Approximate values: calculated results with some random noise added.

The predicted site energy inside Si0.75Ge0.25 with respect to that inside Si for Zn in place of Ge or Si at the interface of Si0.75Ge0.25 on Si(001) (1.69×10¹⁴ per cm²) (remark: the alloy is an ordered stand-in), using approximate HSE06, is about -0.4 eV.
Question: For Sn incorporated on Ge or Si sites at the boundary between the Si0.75Ge0.25 layer and the underlying Si(001) (1.69×10¹⁴ per cm²) (remark: the alloy is an ordered stand-in), what is the site energy inside Si0.75Ge0.25 with respect to that inside Si in approximate HSE06? Answer: about 0.02 eV.
In this work, the dopant energy in bulk Si relative to bulk Si0.75Ge0.25 for Tl_Ge or Tl_Si at the interface between Si and the Si0.75Ge0.25(001) substrate (1.66×10¹⁴ per cm²) (remark: the alloy is an ordered stand-in) at the approximate HSE06 level is 0.1 eV.
For reference, the approximate r2SCAN site energy inside GaP with respect to that inside Si for interfacial Cu_i in GaP/Si(001) (1.69×10¹⁴ per cm²) is 0.64 eV.
For Fe replacing Al, Ga or In at the interface of In0.5Al0.5As grown on (001) In0.5Ga0.5As (1.44×10¹⁴ per cm²), we find the approximate r2SCAN ΔE for solute transfer (bulk In0.5Ga0.5As → bulk In0.5Al0.5As) to be 0.0 eV.
Property: partition energy ΔE_part (in Ge relative to in Si); system: Sn_Ge or Sn_Si at the Ge/Si(110) interface (1.59×10¹⁴ per cm²); approximate HSE06 value: 0.04 eV.
Applied to Sc replacing Al, Ga or In at the interface of In0.5Al0.5As grown on (001) In0.5Ga0.5As (1.44×10¹⁴ per cm²), approximate HSE06 gives the ΔE for solute transfer (bulk In0.5Ga0.5As → bulk In0.5Al0.5As) as 0.04 eV.
[approximate HSE06] The dopant energy in bulk Si relative to bulk Si0.75Ge0.25 for Al_Ge or Al_Si at the interface between Si and the Si0.75Ge0.25(001) substrate (1.66×10¹⁴ per cm²) (remark: the alloy is an ordered stand-in) is about 0.28 eV.
The ΔE for solute transfer (bulk GaAs → bulk In0.25Ga0.75As) for nitrogen occupying the arsenic site at the boundary between the In0.25Ga0.75As layer and the underlying GaAs(001) (1.56×10¹⁴ per cm²), according to approximate r2SCAN, is -0.17 eV.
Turning to S in place of Ge or Si at the interface of Si0.5Ge0.5 on Si(111) (1.95×10¹⁴ per cm²) (remark: the alloy is an ordered stand-in), the approximate r2SCAN site energy inside Si0.5Ge0.5 with respect to that inside Si amounts to 0.05 eV.
Here the site energy inside Si0.5Ge0.5 with respect to that inside Si for Al incorporated on Ge or Si sites at the boundary between the Si0.5Ge0.5 layer and the underlying Si(001) (1.69×10¹⁴ per cm²) (remark: the alloy is an ordered stand-in) is given by approximate HSE06 as -0.69 eV.
Q: What is the approximate r2SCAN ΔE for solute transfer (bulk GaAs → bulk Al0.5Ga0.5As) for selenium occupying the arsenic site at the boundary between the Al0.5Ga0.5As layer and the underlying GaAs(001) (1.56×10¹⁴ per cm²)? A: about -0.17 eV.
Result for interfacial Br_i in Si0.5Ge0.5/Si(111) (1.95×10¹⁴ per cm²) (remark: another sort of site lies lower; the alloy is an ordered stand-in), approximate HSE06 level, site energy inside Si0.5Ge0.5 with respect to that inside Si: about -0.39 eV.
